Rough figures, taken from calculations and perturbed at random.

For R-3c Al2O3(01-12) on P41212 TeO2(100), we find the approximate r2SCAN+rVV10 ideal work of separation (W_sep) to be about 0.11 J/m^2.
[approximate r2SCAN+rVV10] The ideal work of separation (W_sep) for the TiRe(100)/magnesium(10-10) interface is 3.80 J/m^2.
As for the NbPd3(112)/gadolinium aluminate (001) interface (remark: this method failed a lab check: work of separation), the ideal work of separation (W_sep) with approximate r2SCAN+rVV10 comes out at about 1.68 J/m^2.
For reference, the approximate r2SCAN+rVV10 ideal work of separation (W_sep) for P-6m2 WN(0001) on P63/mmc Zr2N2S(0001) (remark: this method failed a lab check: work of separation) is 3.0 J/m^2.
For the magnesium dititanate (001)/yttrium oxyfluoride (0001) interface, the ideal work of separation (W_sep) expected from approximate r2SCAN+rVV10 is 0.83 J/m^2.
The value we adopt for the approximate r2SCAN+rVV10 ideal work of separation (W_sep) of the Ti2AlC(0001)/monoclinic HZO(001) [ferroelectric hafnia (100)] interface (remark: this method failed a lab check: work of separation) is about 3.58 J/m^2.
In the approximate r2SCAN+rVV10 description of Cmcm Hf3AlN(001) on Pnma LaYO3(100) (remark: this method failed a lab check: work of separation), the ideal work of separation (W_sep) is 1.77 J/m^2.
In the case of Fd-3m YRh2(110) on F-43m TiCoSb(110) (remark: this method failed a lab check: work of separation), the ideal work of separation (W_sep) from approximate r2SCAN+rVV10 is about 3.3 J/m^2.
Entry for the brookite-type titanium dioxide (110)/cobalt(0001) interface (remark: this method failed a lab check: a work of adhesion's change between two substrates): approximate r2SCAN+rVV10 separation work = 1.25 J/m^2.
When the indium phosphide (100)/beryllium oxide (10-10) interface is treated with approximate r2SCAN+rVV10, the ideal work of separation (W_sep) is about 0.33 J/m^2.
According to approximate r2SCAN+rVV10, the separation work for the barium oxide (001)/antimony(0001) interface (remark: this method failed its lab check) equals about 0.72 J/m^2.
For the tungsten diselenide (0001)/scandium chloride (0001) interface, the approximate r2SCAN+rVV10 ideal work of separation (W_sep) is about 0.0 J/m^2.
